Machine-learning estimates, not calculations

Crystal & Symmetry & Case & Method & Migration barrier [eV] \\
\hline
cubic SiC & No. 216 & Ta interstitial migration, 3C, q = +2 & ML-r2SCAN & 1.98 \\
cubic Sc$_{2}$O$_{3}$ & No. 206 & Zr interstitial migration, bixbyite, q = +4 & ML-estimated r2SCAN & 2.32 \\
ZnO & - & B interstitial migration, q = -1 & ML-estimated HSE06 & 1.42 \\
Si & - & migration of the $\mathrm{Hf_{Si}}$–$\mathrm{V_{Si}}$ pair, q = -1 & ML-r2SCAN & 2.3 \\
orthorhombic Si$_{2}$N$_{2}$O & No. 36 & Al interstitial migration, orthorhombic, q = -1 & ML-r2SCAN & 1.37 \\
La2O3 & P-3m1 & C migration by the interstitial mechanism, hexagonal, charge +2 & surrogate HSE06 & 1.49 \\
hexagonal BN & No. 194 & Al interstitial migration, hexagonal, q = -1 & ML-r2SCAN & 0.45 \\
monoclinic Ga$_{2}$O$_{3}$ & No. 12 & N interstitial migration, β-phase, q = -1 & estimated r2SCAN & 1.26 \\
TiC & Fm-3m & vanadium migration by the vacancy mechanism, rock-salt, on C's site, paired with a vacancy of C & ML-r2SCAN & 4.71 \\
AlN & - & B interstitial migration, q = +1 & ML-predicted r2SCAN & 1.25 \\
orthorhombic YF$_{3}$ & No. 62 & Cu interstitial migration, orthorhombic, q = +2 & surrogate r2SCAN & 1.57 \\
tetragonal SrTiO$_{3}$ & No. 140 & As interstitial migration, tetragonal, q = +5 & estimated r2SCAN & 1.86 \\